Estimated by a model fitted to DFT

compound; functional; remark; work of separation [J/m²]
Imma BaPbO3(121)/P63/mmc Al5C3N(0001) interface; ML-r²SCAN+rVV10; -; 1.52
Fm-3m NdSe(100)/Pmn21 Ag3PS4(100) interface; ML-r²SCAN+rVV10; this method failed a lab check: work of separation; 1.2
Fm-3m Cu(110) on I4/mmm ZrH2(112); ML-r²SCAN+rVV10; -; 2.47
Fm-3m Pt(100)/Ibam Ti6Ge5(010) interface; ML-r²SCAN+rVV10; -; 4.93
P63/mmc Ta4AlC3(0001)/P4/mmm MnPt(101) interface; ML-r²SCAN+rVV10; -; 4.37
Pmmn Cu3Al(100)/P-31m PbSb2O6(10-11) interface; ML-r²SCAN+rVV10; this method failed a lab check: work of separation; 1.82
I41/a BaWO4(112)/Cmce KO(111) interface; ML-r²SCAN+rVV10; -; 0.28
Fm-3m NbC(100)/P6/mmm NbB2(0001) interface; ML-r²SCAN+rVV10; -; 4.22